ML estimates for real and hypothetical materials (not first-principles results).

ML-r2SCAN+rVV10 run on monoclinic ScLa3Se3S9 in C2, #5 finished: energy offset between the first and second valence bands = 0.156 eV
ML-r2SCAN run on Ca2Sc2(Ga2O5)(GaO3)2 in P-1 finished: infrared intensity sum = 14187 km/mol
ML-r2SCAN+rVV10 run on monoclinic In14Ce8La2Te7S in P2, #3 finished: Young's modulus = 81 GPa
ML-r2SCAN+rVV10 run on orthorhombic HgSr2NP in Cmc2_1, #36 finished: energy offset between the first and second valence bands = 0.107 eV
ML-r2SCAN run on TbCo3Au2 in Cmmm (remark: 4f moments left out) finished: net magnetization = 0.739 μB per atom
ML-r2SCAN run on hexagonal BaMg3In4BPt3 in P-6m2, #187 finished: figure of merit ρ0λ = 20.0 ×10⁻¹⁶ Ω m²
ML-r2SCAN+U run on orthorhombic CrO in Pmmn, #59 finished: mh* (∥ c) = 6.5 m₀
ML-r2SCAN+rVV10 run on cubic Tm2O3 in Ia-3, #206 finished: Young's modulus = 198 GPa
ML-r2SCAN run on monoclinic Au4Pt24Cu3Ga8Ta3 in C2/m, #12 finished: reflectivity at 450 nm = 55.0 %
ML-r2SCAN run on cubic Cr2AlSe4 in Fd-3m, #227 finished: K/G = 2.68
ML-r2SCAN run on trigonal Cr2Cu2YCa in P-3m1, #164 finished: elastic constant C44 = 30.5 GPa
ML-r2SCAN shifted to the HSE06 gap run on trigonal Mo7Tl2Fr6O25 in P-3m1, #164 finished: long-wavelength refractive-index anisotropy = 0.0134
ML-r2SCAN shifted to the HSE06 gap run on monoclinic WBa3N4 in C2/c, #15 finished: 589 nm absorption coefficient due to k-conserving transitions = 0.0 per μm
ML-r2SCAN + SOC run on BaGeMoO6 in P-31c finished: r²SCAN bandgap including SOC = 2.03 eV
ML-r2SCAN run on cubic CuCoNiSc in F-43m, #216 finished: transport spin polarization = 29 %
ML-r2SCAN run on orthorhombic CuAlO3 in Pbcm, #57 finished: electron polaron binding energy Ep = 102 meV